Machine-learning estimates, not calculations

{"formula": "β-silicon nitride", "case": "S–Te defect pair (S_N–Te_N)", "xc": "ML-predicted HSE06", "association energy (neutral defects, positive if bound) [eV]": 1.57}
{"formula": "zinc-blende silicon carbide", "case": "P–vacancy defect pair (P_Si–Va_C)", "xc": "estimated HSE06", "association energy ((P_Si–Va_C)× formed from P_Si• + Va_C× + e⁻, positive if bound) [eV]": 1.38}
{"formula": "sinoite (disilicon dinitride oxide)", "case": "Fe–H defect pair (Fe_Si–H_i)", "xc": "ML-estimated HSE06", "association energy (Fermi level at the valence band maximum, positive if bound) [eV]": 0.38}
{"formula": "zinc(II) oxide (ZnO)", "case": "Ag–Be defect pair (Ag_Zn–Be_Zn)", "xc": "ML-HSE06", "association energy ((Ag_Zn–Be_Zn)× formed from Ag_Zn× + Be_Zn×, positive if bound) [eV]": 0.32}
{"formula": "gallium(III) nitride (GaN)", "case": "Cl–Fe defect pair (Cl_i–Fe_i)", "xc": "ML-HSE06", "association energy ((Cl_i–Fe_i)• formed from Cl_i× + Fe_i•, positive if bound) [eV]": 0.85}
{"formula": "beta-gallia", "sg": "C2/m", "case": "Cu–Zr defect pair (Cu_Ga–Zr_Ga)", "xc": "ML-predicted HSE06", "association energy ((Cu_Ga–Zr_Ga)•• formed from Cu_Ga• + Zr_Ga•, positive if bound) [eV]": -0.18}
{"formula": "ordered Hf0.5Zr0.5O2", "sg": "Pc", "case": "N–Na defect pair (N_O–Na_Zr), compositionally ordered alloy", "xc": "ML-estimated HSE06", "association energy ((N_O–Na_Zr)•• formed from N_O••• + Na_Zr′, positive if bound) [eV]": 3.08}
{"formula": "cubic indium sesquioxide", "case": "B–Ti defect pair (B_In–Ti_In)", "xc": "ML-estimated HSE06", "association energy (neutral defects, positive if bound) [eV]": 0.15}
{"formula": "hexagonal lanthanum(III) oxide", "sg": "P-3m1", "case": "Mg–Re defect pair (Mg_La–Re_La)", "xc": "ML-HSE06", "association energy ((Mg_La–Re_La)• formed from Mg_La′ + Re_La••, positive if bound) [eV]": 0.54}
{"formula": "2H-tungsten diselenide", "case": "Nb–W defect pair (Nb_W–W_Se)", "xc": "ML-HSE06", "association energy (Fermi level at the conduction band minimum, positive if bound) [eV]": -0.13}
{"formula": "polar orthorhombic hafnium dioxide", "sg": "Pca21", "case": "N–Na defect pair (N_O–Na_Hf)", "xc": "ML-HSE06", "association energy ((N_O–Na_Hf)′′′′ formed from N_O′ + Na_Hf′′′, positive if bound) [eV]": -0.82}
{"formula": "anatase titania", "case": "Ta–K defect pair (Ta_Ti–K_i)", "xc": "surrogate HSE06", "association energy (Fermi level at the conduction band minimum, positive if bound) [eV]": -0.13}